{"compound": "AgAuBa", "space_group": "Pnma, #62", "method": "ML-DFT-r2SCAN", "ΔH_f [eV atom⁻¹]": -0.56}
{"compound": "Y2Ag2Te3S", "space_group": "Cm", "method": "ML-r2SCAN+rVV10", "ΔH_f [eV atom⁻¹]": -1.21}
{"compound": "amorphous SiO2/HfO2 with an oxide layer of Pa, at 3.6×10¹⁴ cations/cm²", "method": "ML-DFT-r2SCAN", "remark": "a learned potential made the glass; this method failed a lab check; the HfO2 is largely crystalline", "threshold voltage shift [V]": -0.213}
{"compound": "Mo₆In₂P₃N₁₇", "space_group": "P6₃22, #182", "system": "temperature: 300", "method": "ML-DFT-r2SCAN", "isotope-pure κ_ph at T = 300 K, averaged over directions (BTE, r2SCAN) [W m-1 K-1]": 15.2}
{"compound": "ScZr2Co3", "space_group": "P4/mmm", "method": "ML-DFT-r2SCAN", "Drude plasma energy ħΩ_p [eV]": 4.22}
{"compound": "W₃PdV₂(101̄0) surface", "space_group": "P6₃/mmc, #194", "method": "ML-DFT-r2SCAN", "surface energy γ [J/m²]": 2.85}
{"compound": "amorphous Ge14In86", "method": "ML-r2SCAN+rVV10", "remark": "a learned potential made the glass", "mass density (ρ) [g cm⁻³]": 6.46}
{"compound": "ordered Zn₀.₅Cd₀.₅GeP₂", "space_group": "I4̄, #82", "method": "ML-DFT-r2SCAN", "average linear thermal expansion coefficient at 300 K [ppm/K]": 6.2}
{"compound": "HfS₂", "space_group": "P3̄m1, #164", "system": "vanadium substitutional on hafnium", "method": "ML-r2SCAN+rVV10 with HSE06 band edges", "remark": "further charges may be stable", "trap level E_t − E_v (0/-) [eV]": 0.71}
{"compound": "melt-quenched amorphous Te₀.₇₁In₀.₂₃S₀.₀₆", "method": "ML-r2SCAN with HSE06's shift", "remark": "a learned potential made the glass; this method failed a lab check", "predicted E_Tauc [eV]": 0.75}
{"compound": "melt-quenched amorphous Al₀.₉₁La₀.₀₆Ca₀.₀₃O₁.₄₈", "method": "ML-r2SCAN+rVV10", "remark": "a learned potential made the glass", "ΔE_f [eV atom⁻¹]": -3.28}
{"compound": "amorphous Se66Zn25Ge9 oxide", "method": "ML-DFT-r2SCAN", "remark": "a learned potential made the glass", "static dielectric constant": 9.1}